These calculated values have been blurred a little, so none is exact

With approximate HSE06, we obtain for In on Hf's site in monoclinic HfO2 (remark: the host may rearrange around In_Hf(+1)) a thermodynamic +1/0 level above the valence band of 0.16 eV.
With approximate HSE06, we obtain for a complex of P on the Si site and a Sb atom occupying a Si site in silicon a binding energy (positive if they attract) (P_Si(+1) + Sb_Si(+1) + e⁻ → P_Si–Sb_Si(+1)) of -0.06 eV.
Calculations on carbon on the oxygen site paired with a Cu_i interstitial in alpha-Al2O3 in R-3c with approximate HSE06 (remark: the host may rearrange around C_O–Cu_i(+3); a level of C_O–Cu_i may be missing) yield a reaction energy gain for C_O(+2) + Cu_i(+1) → C_O–Cu_i(+3) of 1.31 eV.
With approximate r2SCAN, we obtain for Sn on Si moving with a neighbouring V_Si carrying total charge -1 in 3C-SiC (unpaired electrons: 1) (remark: The final single points moved r2SCAN's barrier by -0.13 eV, so it depends on the k-points, or on which electronic state a run finds; At the lowest form or the saddle a carrier is only weakly bound, and spreads over much of the supercell) a migration barrier (in all three dimensions) of 3.84 eV.
With approximate HSE06, we obtain for Sr at a La site next to a vacancy on the La site in rhombohedral LaAlO3 in R-3c (remark: Sr_La–v_La(+1) has rearranged away from the named sites; the host may rearrange around Sr_La–v_La(+1); a lower state of Sr_La–v_La(+1) may be missing) a binding energy at E_F = the valence band's top of 1.1 eV.
With approximate r2SCAN, we obtain for Zn migration by the vacancy mechanism in Ru in P63/mmc (hcp, on Ru's site, paired with a vacancy of Ru) an activation energy for migration (in all three dimensions) of 2.2 eV.
With approximate HSE06, we obtain for a vacant S site in bulk 2H-MoS2 a thermodynamic 0/-1 level above the valence band of 1.16 eV.
Calculations on O interstitial carrying total charge -2 in zinc-blende ZnS with approximate r2SCAN yield a migration enthalpy (in all three dimensions) of 1.65 eV.
With approximate r2SCAN, we obtain for Al_Ga bound to a nearest-neighbour Ga vacancy in the -3 charge state in zinc-blende GaAs a long-range migration barrier (in all three dimensions) of 1.78 eV.
Calculations on the nearest-neighbour configuration of the O monovacancy and the F-on-O substitution in zircon, ZrSiO4 with approximate HSE06 yield a transition level above valence band (+1/-1) of 5.01 eV.
Calculations on the nearest-neighbour pair of W on the Hf sublattice and one La atom in place of a host Hf atom in HfZrO4 in Pc (an ordered alloy) with approximate HSE06 yield a (+1/0) level measured from the valence band maximum of 3.13 eV.
Calculations on Na_Mg bound to a nearest-neighbour Mg vacancy in charge state -3 in rock-salt MgO with approximate r2SCAN (remark: The guest and the vacancy have formal charges of one sign, so they may repel, and be kept together only by the definition) yield a diffusion barrier (in all three dimensions) of 1.94 eV.
With approximate HSE06, we obtain for Sn on In's site next to interstitial O in bixbyite In2O3 a binding energy (positive if they attract) (between neutral defects) of 0.04 eV.
With approximate r2SCAN, we obtain for mobile interstitial Sb carrying total charge +5 in garnet Y3Al5O12 (remark: In r2SCAN a form with the displaced host atom further from the guest, or the host further rearranged, lies up to 0.6 eV below the lowest compact form) a migration barrier (in all three dimensions) of 2.67 eV.
With approximate HSE06, we obtain for a complex of arsenic at a silicon site and interstitial oxygen in α-quartz SiO2 a binding energy of the pair in charge state -1 of 3.74 eV.
With approximate HSE06, we obtain for aluminum substituting for tin paired with an indium atom occupying a tin site in rutile SnO2 in P42/mnm (remark: Al_Sn–In_Sn(+2) can rearrange into a lower defect; the host may rearrange around Al_Sn–In_Sn(+2); the host may rearrange around Al_Sn–In_Sn(+1)) a ε(+2/+1) above the valence band maximum of -0.46 eV.
Calculations on Li on Zn's site next to N on Se's site in zinc-blende ZnSe with approximate HSE06 (remark: the host may rearrange around Li_Zn–N_Se(+1)) yield an energy lowering upon pairing, Li_Zn(-1) + N_Se(-1) + 3 h⁺ → Li_Zn–N_Se(+1) of -0.05 eV.
With approximate HSE06, we obtain for a single Cu atom replacing Zn as a nearest neighbour of the Na_Zn substitutional defect in wurtzite ZnO (remark: a level of Na_Zn may be missing) a binding energy in the neutral charge state of 1.11 eV.
With approximate r2SCAN, we obtain for N(As) diffusing via V(As) [-1] in AlAs (zinc-blende) a migration barrier (in all three dimensions) of 1.77 eV.
Calculations on the Al_Zn-V_Ga pair in InGaZnO4 in P2/m (an ordered alloy) with approximate HSE06 (remark: Al_Zn–v_Ga(-2) can rearrange into a lower defect; Al_Zn–v_Ga can rearrange into a lower defect; v_Ga can rearrange into a lower defect) yield a charge-conserving binding energy for Al_Zn(+1) + v_Ga(-3) → Al_Zn–v_Ga(-2) of 1.04 eV.
Calculations on the +1 state of interstitial Li in BN (zinc-blende) with approximate HSE06 yield a migration barrier (in all three dimensions) of 1.57 eV.
Calculations on Al substituting for Ti next to La at a site normally held by Sr in tetragonal SrTiO3 in I4/mcm with approximate HSE06 (remark: sensitive to the host's soft mode; the perfect host can distort, which the reference lacks) yield a ε(+2/0) referenced to the valence band edge of 0.28 eV.
With approximate HSE06, we obtain for a complex of K occupying one Sn site and substitutional Na on the Sn site at nearest-neighbour separation in romarchite (SnO) a binding energy of the -2 complex of -0.15 eV.
Calculations on germanium on the gallium site paired with a Hf_Ga substitution in β-Ga2O3 in C2/m with approximate HSE06 yield a complex binding energy with E_F at mid-gap of -0.4 eV.